# Neural-network predictions for known or invented materials (not calculations)

With ML-r²SCAN, we obtain for Ca3MoAl3Si2 [P3m1, trigonal] a mean imaginary part of the interband dielectric function from 800 to 2500 nm of 20. Calculations on NbMg6Al [P4/mmm, tetragonal] with ML-r²SCAN yield a mean imaginary part of the interband dielectric function from 800 to 2500 nm of 37. With ML-r²SCAN, we obtain for TiEr3B4 [Pmm2, orthorhombic] a mean imaginary part of the interband dielectric function from 800 to 2500 nm of 23. With ML-r²SCAN, we obtain for Y5Al4 [C2/m, monoclinic] a mean imaginary part of the interband dielectric function from 800 to 2500 nm of 35. Calculations on SrZnGe [Fm-3m] with ML-r²SCAN yield a mean imaginary part of the interband dielectric function from 800 to 2500 nm of 9. Calculations on LaSc4Ga5 [P4/mmm] with ML-r²SCAN yield a mean imaginary part of the interband dielectric function from 800 to 2500 nm of 37. Calculations on Rh5PtAg6 [Immm, orthorhombic] with ML-r²SCAN yield a mean imaginary part of the interband dielectric function from 800 to 2500 nm of 60. With ML-r²SCAN, we obtain for TaFe2Mg [Fm-3m, cubic] a mean imaginary part of the interband dielectric function from 800 to 2500 nm of 38.